Calculated results with some random noise added

C on Ga's site next to Ge on Ga's site in wurtzite GaN (space group P63mc) was studied in approximate HSE, where its binding energy (positive if they attract) (Fermi level at mid-gap) equals 0.07 eV.

Within approximate HSE, a defect pair of zirconium at the silicon position and carbon at the oxygen position in alpha-quartz SiO2 is found to have a binding energy (positive if they attract) (Fermi level at mid-gap) of -0.84 eV.